# Surrogate-model predictions for known or invented materials

1. Sb₁₇As₂ (space group C2/m): ML-r²SCAN+rVV10 estimated energy gap 0.00 eV
2. Cs4BiSi3 (space group P-43n): ML-r²SCAN r2SCAN-calculated ε_inf 5.87
3. La₄Bi₂Te (space group I4̄2d): ML-r²SCAN ω_p 1.71 eV
4. KCu2NbSe4 (space group Ama2), N on Se's site: ML-r²SCAN+rVV10 with HSE06 band edges (remark: further charges may be stable) ε(0/-1) − E_v 0.68 eV
5. single-layer WSSe (S side down)/Zn (0001) interface: ML-r²SCAN+rVV10 with HSE06 band edges (remark: this method failed a lab check) barrier height Φ_Bn 0.37 eV
6. PdTa in contact with ZrO₂: ML-r²SCAN (remark: a learned potential made the glass) work of separation W_sep without relaxation 2.61 J m-2
7. SrGaFeTiO₆(21̄1̄3) surface (space group R3): ML-r²SCAN+U specific surface energy 1.18 J m-2
8. RbH (space group Fm-3m), interstitial Cu: ML-HSE (remark: further charges may be stable) ε(+1/0) − E_v 3.79 eV
9. CsWSbO₆ (space group Ima2), absolute temperature 300 K: ML-r²SCAN lattice thermal conductivity κ_pure of isotopically pure material 2.66 W/m-K
10. PdTe2 on ZnO(10-10): ML-r²SCAN interface energy 1.09 J m-2
11. platinum (space group P6₃/mmc), platinum interstitial migration, path: the easiest: ML-r²SCAN on a learned potential's paths diffusion barrier 0.71 eV
12. TlSn4S8 (space group C2/m): ML-r²SCAN+rVV10 formation energy per atom -0.46 eV/atom